ML estimates for materials that may not exist (not simulated directly).

Calculations on Ac7GdH8S2O14 [Pmn21] (at 300 K) with ML-r²SCAN yield a median lifetime of heat-carrying phonons of 9.8 ps.